# Predictions of a model fitted to DFT for real and hypothetical materials (not calculations)

Formula, Symmetry, Functional, Reflectance (450 nm) [%]
orthorhombic Lu4AsS3, Cmmm, ML-DFT-r2SCAN, 13.9
Pd2InZn, P4/mmm, ML-DFT-r2SCAN, 36.8